Estimated by a model fitted to DFT

- CaF2 (space group Fm-3m), extra, interstitial chromium atom beside substitutional aluminum on the calcium sublattice: surrogate HSE06 binding energy when E_F lies at the conduction band's bottom 0.85 eV
- hafnon (HfSiO4), complex of an empty O lattice site and a single Sb atom replacing Hf at nearest-neighbour separation: ML-predicted HSE06 (remark: shallow levels aren't counted) +3/+1 charge-state transition energy above the VBM 2.25 eV